Properties predicted by machine learning (not calculations)

LiBr(100)/BiInO3(110) junction, lattice match 3 by ML-r2SCAN+rVV10 => minimum distance across the interface d_min 1.88 Å
F-43m ThNiSn(110) on P42/mnm SnO2(100) by ML-r2SCAN+rVV10 => minimum distance across the interface d_min 2.07 Å
Fm-3m KH(100) on P63/mmc MoSe2(0001) by ML-r2SCAN+rVV10 => minimum distance across the interface d_min 3.48 Å
CdF2(110)/BiGaO3(001) junction by ML-r2SCAN+rVV10 => minimum distance across the interface d_min 2.09 Å
Sr3P4(100)/Ge(100) junction by ML-r2SCAN+rVV10 => minimum distance across the interface d_min 2.36 Å
ErMg(100)/NbP(001) junction, lattice match 3 by ML-r2SCAN+rVV10 => minimum distance across the interface d_min 2.82 Å
I4/mcm Cr5B3(112) on F-43m ZnS(110) by ML-r2SCAN+rVV10 => minimum distance across the interface d_min 2.09 Å
Pa-3 PtP2(100) on R3m MoS2(0001) by ML-r2SCAN+rVV10 => minimum distance across the interface d_min 2.86 Å
Cu2ZnGeS4(001)/GaP(100) junction by ML-r2SCAN+rVV10 => minimum distance across the interface d_min 2.24 Å
ZrTe3(001)/NaLuS2(0001) junction, lattice match 2 by ML-r2SCAN+rVV10 => minimum distance across the interface d_min 3.24 Å
NiGe(101)/tetragonal BaTiO3(100) junction by ML-r2SCAN+rVV10 => minimum distance across the interface d_min 1.88 Å
Sb(0001)/MgO(100) junction by ML-r2SCAN+rVV10 => minimum distance across the interface d_min 3.33 Å
Ag(111)/Sb2S3(100) junction by ML-r2SCAN+rVV10 => minimum distance across the interface d_min 2.59 Å
Pnma SrH2(011) on I-42d CuGaS2(110) by ML-r2SCAN+rVV10 => minimum distance across the interface d_min 1.55 Å
P4132 Nb3Al2C(100) on Fm-3m Rb2PtCl6(100), fit 2 by ML-r2SCAN+rVV10 => minimum distance across the interface d_min 2.36 Å
HgCdO2(11-1)/YF3(101) junction by ML-r2SCAN+rVV10 => minimum distance across the interface d_min 2.23 Å
Fm-3m HgF2(100) on Pn-3m Cu2O(110) by ML-r2SCAN+rVV10 => minimum distance across the interface d_min 1.83 Å
Fe3Al(111)/BaMg2As2(0001) junction by ML-r2SCAN+rVV10 => minimum distance across the interface d_min 2.47 Å
ScPdSb(100)/CuGaSe2(110) junction by ML-r2SCAN+rVV10 => minimum distance across the interface d_min 2.47 Å
R-3m NaTmS2(0001) on R-3m RbLaO2(0001) by ML-r2SCAN+rVV10 => minimum distance across the interface d_min 2.41 Å
ScAs(100)/MgTe2O5(010) junction by ML-r2SCAN+rVV10 => minimum distance across the interface d_min 2.08 Å
Fm-3m TiC(100) on Fm-3m NbC(100) by ML-r2SCAN+rVV10 => minimum distance across the interface d_min 2.08 Å
BaCl2(001)/Th(100) junction, lattice match 2 by ML-r2SCAN+rVV10 => minimum distance across the interface d_min 3.04 Å
Mg2Si(111)/WC(10-10) junction by ML-r2SCAN+rVV10 => minimum distance across the interface d_min 2.12 Å
Ba4Sb2O(101)/Cu(111) junction, lattice match 2 by ML-r2SCAN+rVV10 => minimum distance across the interface d_min 2.51 Å
Sb2S3(101)/PtSi(011) junction by ML-r2SCAN+rVV10 => minimum distance across the interface d_min 2.18 Å
Ge(100)/LaSF(001) junction by ML-r2SCAN+rVV10 => minimum distance across the interface d_min 2.46 Å
TeO3(01-12)/NbP(101) junction by ML-r2SCAN+rVV10 => minimum distance across the interface d_min 1.73 Å
Si3Ge(112) [diamond structure (110)]/LiCoO2(10-14) junction by ML-r2SCAN+rVV10 => minimum distance across the interface d_min 1.69 Å
LaZn5(0001)/rhombohedral Ga2O3(0001) junction by ML-r2SCAN+rVV10 => minimum distance across the interface d_min 2.27 Å
RbN3(100)/InBO3(10-11) junction by ML-r2SCAN+rVV10 => minimum distance across the interface d_min 2.25 Å
OsP2(101)/SiC(110) (F-43m) junction by ML-r2SCAN+rVV10 => minimum distance across the interface d_min 1.92 Å